Neural-network predictions for materials that may not exist (not first-principles results)

When Cs2YCuP2 (P-4m2) is calculated with ML-hybrid DFT (HSE06), the predicted band gap E$_{g}$ is 1.69 eV.
When RaSrAsF (R3m) is calculated with ML-hybrid DFT (HSE06), the predicted band gap E$_{g}$ is 1.78 eV.
We ran ML-hybrid DFT (HSE06) on VZn$_{2}$Cr$_{3}$Bi$_{6}$O$_{18}$ (P$\bar{1}$) and found that its predicted band gap E$_{g}$ is 2.83 eV.
We ran ML-hybrid DFT (HSE06) on MgZn$_{2}$Cl$_{6}$ (C2/c) and found that its predicted band gap E$_{g}$ is 5.67 eV.
We ran ML-hybrid DFT (HSE06) on CdSc7V7O28(SO4) (I222) and found that its predicted band gap E$_{g}$ is 4.28 eV.
We ran ML-PBE0 on K$_{2}$Zn$_{3}$F$_{8}$ (C2/m) and found that its predicted band gap E$_{g}$ is 7.49 eV.
We ran ML-hybrid DFT (HSE06) on BiScO$_{4}$ (Fdd2) and found that its predicted band gap E$_{g}$ is 2.02 eV.
We ran ML-hybrid DFT (HSE06) on MgCoGeRh$_{3}$ (Fmm2) and found that its predicted band gap E$_{g}$ is 0.00 eV.
We ran ML-hybrid DFT (HSE06) on SrCd$_{3}$Se$_{2}$O$_{2}$ (P6$_{3}$/m) and found that its predicted band gap E$_{g}$ is 1.97 eV.
When Sr$_{10}$Cu$_{5}$TeMo$_{4}$O$_{30}$ (P$\bar{1}$) is calculated with ML-hybrid DFT (HSE06), the predicted band gap E$_{g}$ is 2.96 eV.
We ran ML-hybrid DFT (HSE06) on Ag$_{5}$La$_{5}$CuCo$_{4}$O$_{20}$ (P1) and found that its predicted band gap E$_{g}$ is 0.00 eV.
When ZnBe$_{4}$PoTe$_{4}$ (R3m) is calculated with ML-hybrid DFT (HSE06), the predicted band gap E$_{g}$ is 2.20 eV.